Surrogate-model predictions

formula; method; remark; interfacial work of separation [J/m²]
hexagonal Pt2Ge(10-10)/bcc Nb(110); estimated r²SCAN+rVV10; -; 4.6
hexagonal NiAs(10-10)/β-W(110); estimated r²SCAN+rVV10; -; 4.3
tetragonal InGaP2(100) [zincblende (110)]/orthorhombic SrSnO3(001); estimated r²SCAN+rVV10; -; 1.5
Nb-ended NbB2(0001) (aluminium diboride structure)–Ca(111) interface; estimated r²SCAN+rVV10; this method has passed no lab check, and failed one on pairs that react; 2.1
cubic TaC(100)/Ruddlesden-Popper Ba2ZrS4(001); estimated r²SCAN+rVV10; this method failed a lab check: work of separation; 0.9
fcc Au(110)/orthorhombic Ag2BaSnS4(100); estimated r²SCAN+rVV10; this method failed a lab check: work of separation; 0.9
P4/nmm LaOBr(001) on I-42d AgAlS2(101); estimated r²SCAN+rVV10; -; 0.2
orthorhombic SrSn(010)/monoclinic NbSe3(001); estimated r²SCAN+rVV10; -; 1.1
tetragonal Ta2Se(001)/TiSi2-type RuAl2(001); estimated r²SCAN+rVV10; this method failed a lab check: work of separation; 0.8
hexagonal Sr(0001)/hexagonal Hf3Al3C5(0001); estimated r²SCAN+rVV10; -; 1.6
bcc K(100)/tetragonal MoO2(001); estimated r²SCAN+rVV10; -; 0.9
P63/mmc MnBi(10-10) on I-42m Cu2CdGeTe4(001); estimated r²SCAN+rVV10; this method failed a lab check: work of separation; 0.7
hexagonal Sc5Ge3(10-10)/tetragonal ZrAl3(101); estimated r²SCAN+rVV10; -; 2.7
orthorhombic Cu2GeTe3(010)/cubic LaPb3(100); estimated r²SCAN+rVV10; -; 1.2
α-Ti3SiC2(0001)/cubic Cu3Au(111); estimated r²SCAN+rVV10; -; 4.1
hexagonal TiB2(10-12)/TiO2(100) [P42/mnm]; estimated r²SCAN+rVV10; this method failed a lab check: work of separation; 2.2
rhombohedral Pt2Te3(0001)/cubic CuBr(110); estimated r²SCAN+rVV10; this method failed a lab check: work of separation; 0.2
4H SiC(10-10)/tetragonal Ba2CaWO6(101); estimated r²SCAN+rVV10; -; 2.2
P63/mmc Mg(10-11) on I-42d SiO2(101); estimated r²SCAN+rVV10; this method failed a lab check: work of separation; 2.2
Pnma NiSi(011) on P6/mmm LaZn5(10-10); estimated r²SCAN+rVV10; -; 2.7
orthorhombic PtGe(001)/orthorhombic PtSi(100); estimated r²SCAN+rVV10; -; 3.3
orthorhombic Mo2C(101)/orthorhombic HfTe5(010); estimated r²SCAN+rVV10; -; 1.6
P-3m1 TiTe2(0001) on Pm-3m Ti3InN(111); estimated r²SCAN+rVV10; -; 1.5
α-SrTa2O6(100)/monoclinic ZrSe3(101); estimated r²SCAN+rVV10; -; 0.4